Neural-network predictions for materials that may not exist.

P-31m Ta2N(0001) on C2/c NdB3O6(10-1); ML-r2SCAN+rVV10 with HSE06 band edges (remark: this method failed a lab check; 4f levels left out); Schottky barrier height for electrons 3.0 eV
RuAs2(010) (Pnnm) with a ZrRu(110) (Pm-3m) overlayer; ML-r2SCAN+rVV10 with HSE06 band edges (remark: this method failed a lab check); Schottky barrier height for electrons 0.0 eV
AlInP2(001) (P-4m2) [zincblende (100)] with a NdCd(110) (Pm-3m) overlayer; ML-r2SCAN+rVV10 with HSE06 band edges (remark: this method failed a lab check; 4f levels left out); Schottky barrier height for electrons 0.9 eV
K3AuO(100) (Pm-3m) with a WN(10-10) (P-6m2) overlayer; ML-r2SCAN+rVV10 with HSE06 band edges (remark: this method failed a lab check); Schottky barrier height for electrons 0.7 eV
ZrO2(100) (P42/nmc) with a TaB2(10-12) (P6/mmm) overlayer; ML-r2SCAN+rVV10 with HSE06 band edges (remark: this method failed a lab check); Schottky barrier height for electrons 1.5 eV
Pnma IrSi(010) on R-3m LaSb5O12(10-14); ML-r2SCAN+rVV10 with HSE06 band edges (remark: this method failed a lab check); Schottky barrier height for electrons 1.4 eV
Ba2ZrS4(001) (I4/mmm) with a Hf2Ge(112) (I4/mcm) overlayer; ML-r2SCAN+rVV10 with HSE06 band edges (remark: this method failed a lab check); Schottky barrier height for electrons -0.9 eV
ZnSiO3(010) (C2/c) with a Pt2Si(112) (I4/mmm) overlayer; ML-r2SCAN+rVV10 with HSE06 band edges (remark: this method failed a lab check); Schottky barrier height for electrons 2.3 eV
YNiSb(110) (F-43m) with an YZn(111) (Pm-3m) overlayer; ML-r2SCAN+rVV10 with HSE06 band edges (remark: this method failed a lab check); Schottky barrier height for electrons 0.2 eV
AlN(10-10) (P63mc) with a TaB2(10-12) (P6/mmm) overlayer; ML-r2SCAN+rVV10 with HSE06 band edges (remark: this method failed a lab check); Schottky barrier height for electrons 2.6 eV
HfZrO4(102) (P21) [ferroelectric hafnia (210)] with a Ru(0001) (P63/mmc) overlayer; ML-r2SCAN+rVV10 with HSE06 band edges (remark: this method failed a lab check); Schottky barrier height for electrons 2.3 eV
LiZnP(110) (F-43m) with an Au(111) (Fm-3m) overlayer; ML-r2SCAN+rVV10 with HSE06 band edges (remark: this method failed a lab check); Schottky barrier height for electrons 1.1 eV
CaO(100) (Fm-3m) with a HfSi(210) (Pnma) overlayer; ML-r2SCAN+rVV10 with HSE06 band edges (remark: this method failed a lab check); Schottky barrier height for electrons 1.7 eV
CaCd2Sb2(0001) (P-3m1) with an Ag(111) (Fm-3m) overlayer; ML-r2SCAN+rVV10 with HSE06 band edges (remark: this method failed a lab check); Schottky barrier height for electrons 0.5 eV
CaO2(001) (I4/mmm) with a LuPd(110) (Pm-3m) overlayer; ML-r2SCAN+rVV10 with HSE06 band edges (remark: this method failed a lab check); Schottky barrier height for electrons 2.0 eV
ZnTe(100) (F-43m) with a PdTe(10-10) (P63/mmc) overlayer; ML-r2SCAN+rVV10 with HSE06 band edges (remark: this method failed a lab check); Schottky barrier height for electrons 1.7 eV
GaP(100) (F-43m) with a TiRe(100) (Pm-3m) overlayer; ML-r2SCAN+rVV10 with HSE06 band edges (remark: this method failed a lab check); Schottky barrier height for electrons 1.4 eV
Lu2O3(100) (Ia-3) with a Ni(100) (Fm-3m) overlayer; ML-r2SCAN+rVV10 with HSE06 band edges (remark: this method failed a lab check); Schottky barrier height for electrons 2.4 eV
Pnma Ni2Si(101) on P63/mmc MoS2(0001); ML-r2SCAN+rVV10 with HSE06 band edges (remark: this method failed a lab check); Schottky barrier height for electrons 0.6 eV
Imma BaAg2(112) on P43212 SiO2(001); ML-r2SCAN+rVV10 with HSE06 band edges (remark: this method failed a lab check); Schottky barrier height for electrons 2.5 eV
Bi12SiO20(110) (I23) with a Hf5Te4(100) (I4/m) overlayer; ML-r2SCAN+rVV10 with HSE06 band edges (remark: this method failed a lab check); Schottky barrier height for electrons 0.7 eV
TiCoSb(110) (F-43m) with a Pt2Si(101) (I4/mmm) overlayer; ML-r2SCAN+rVV10 with HSE06 band edges (remark: this method failed a lab check); Schottky barrier height for electrons 0.7 eV
GeF2(101) (P212121) with a MoGe2(001) (Pnma) overlayer; ML-r2SCAN+rVV10 with HSE06 band edges (remark: this method failed a lab check); Schottky barrier height for electrons 2.5 eV
SrTe(100) (Fm-3m) with an YAg(111) (Pm-3m) overlayer; ML-r2SCAN+rVV10 with HSE06 band edges (remark: this method failed a lab check); Schottky barrier height for electrons 0.2 eV
Cu2HgSiTe4(001) (I-42m) with a MoSi2(110) (I4/mmm) overlayer; ML-r2SCAN+rVV10 with HSE06 band edges (remark: this method failed a lab check); Schottky barrier height for electrons 0.2 eV
Cmcm NiB(010) on F-43m AlSb(110); ML-r2SCAN+rVV10 with HSE06 band edges (remark: this method failed a lab check); Schottky barrier height for electrons 1.0 eV
RbNdO2(0001) (R-3m) with a Zr(0001) (P63/mmc) overlayer; ML-r2SCAN+rVV10 with HSE06 band edges (remark: this method failed a lab check; 4f levels left out); Schottky barrier height for electrons 4.2 eV
NaCl(100) (Fm-3m) with a Pt(110) (Fm-3m) overlayer, lattice match 2; ML-r2SCAN+rVV10 with HSE06 band edges (remark: this method failed a lab check); Schottky barrier height for electrons 2.8 eV
InP(110) (F-43m) with a Ni3Se2(01-12) (R32) overlayer, lattice match 2; ML-r2SCAN+rVV10 with HSE06 band edges (remark: this method failed a lab check); Schottky barrier height for electrons 0.4 eV
PbF2(110) (Fm-3m) with a Mg(10-11) (P63/mmc) overlayer; ML-r2SCAN+rVV10 with HSE06 band edges (remark: this method failed a lab check); Schottky barrier height for electrons 1.2 eV
NaPtF3(111) (Pm-3m) with a TiSe2(0001) (P-3m1) overlayer; ML-r2SCAN+rVV10 with HSE06 band edges (remark: this method failed a lab check); Schottky barrier height for electrons 2.0 eV
KMgF3(100) (Pm-3m) with a TiAlN2(001) (P4/mmm) [rock salt (100)] overlayer; ML-r2SCAN+rVV10 with HSE06 band edges (remark: this method failed a lab check); Schottky barrier height for electrons 1.5 eV